# Approximate values from a learned model for known or invented materials

Task: estimate the ML-r²SCAN with HSE06 band edges result for C on N's site in ZnAl2SiN4 in I-42m (remark: further charges may be stable).
Answer: transition level below conduction band (+1/0) 3.83 eV

Q: What does ML-r²SCAN+rVV10 shifted to the HSE06 gap give for Al8H12MnN2O4S in Pmc21?
A: The refractive index at 589 nm is 1.76.